Neural-network predictions for real and hypothetical materials:

We ran ML-r2SCAN on a neutral Ag vacancy defect in LiTl₃Ag₂Sc₂Hg₂S₁₀ [C222, #21] (silver chemical potential at its upper limit) and found that its defect formation energy is 1.20 eV. When a neutral Se vacancy defect in La₂GeSe [C2/c, #15] (selenium chemical potential at its upper limit) is calculated with ML-r2SCAN, the defect formation energy is 5.02 eV. We ran ML-r2SCAN on a neutral K vacancy defect in Sc₂KBi [Cmcm, #63] (potassium chemical potential at its upper limit) and found that its defect formation energy is 0.83 eV. We ran ML-r2SCAN on a neutral Se vacancy defect in TlLuSe₂ [Fd3̄m, #227] (selenium chemical potential at its upper limit) and found that its defect formation energy is 4.05 eV. When a neutral Zn vacancy defect in ZrRh₃Zn₂ [Cmmm, #65] (zinc chemical potential at its upper limit) is calculated with ML-r2SCAN, the defect formation energy is 2.39 eV. When a neutral Mg vacancy defect in MgFeGe [P3̄m1, #164] (magnesium chemical potential at its upper limit) is calculated with ML-r2SCAN, the defect formation energy is 0.76 eV. When a neutral N vacancy defect in La₆ScBe₄C₁₁N₁₉ [P2₁/c, #14] (nitrogen chemical potential at its upper limit) is calculated with ML-r2SCAN, the defect formation energy is 2.78 eV. We ran ML-r2SCAN on a neutral N vacancy defect in ZrTi₅N₅ [P1, #1] (nitrogen chemical potential at its upper limit) and found that its defect formation energy is 3.44 eV. We ran ML-r2SCAN on a neutral Li vacancy in LiIn2N2 [P63/mmc] (Li-rich) and found that its defect formation energy is 2.43 eV. We ran ML-r2SCAN on a neutral Ag vacancy defect in Ag₃Sb₃Te₂S₆ [I4/mmm, #139] (silver chemical potential at its upper limit) and found that its defect formation energy is 0.40 eV. We ran ML-r2SCAN on a neutral N vacancy defect in MgScZrN₃ [R3m, #160] (nitrogen chemical potential at its upper limit) and found that its defect formation energy is 3.53 eV. We ran ML-r2SCAN on a neutral Y vacancy in Y2Os3BeSb4 [P-4m2] (Y-rich) and found that its defect formation energy is 3.30 eV. When a neutral O vacancy defect in Y₂O₂Se (yttrium oxyselenide) [I4/mmm, #139] (oxygen chemical potential at its upper limit) is calculated with ML-r2SCAN, the defect formation energy is 6.74 eV. When a neutral Br vacancy defect in Li₂PaBr₆ [P4₂/mnm, #136] (bromine chemical potential at its upper limit) is calculated with ML-r²SCAN+rVV10, the defect formation energy is 3.40 eV. We ran ML-r2SCAN on a neutral Sr vacancy defect in Sr₂Ir₂Si [C2/c, #15] (strontium chemical potential at its upper limit) and found that its defect formation energy is 2.27 eV. When a neutral Al vacancy defect in Y₃Cu₄Al₂ [C2/m, #12] (aluminum chemical potential at its upper limit) is calculated with ML-r2SCAN, the defect formation energy is 2.14 eV.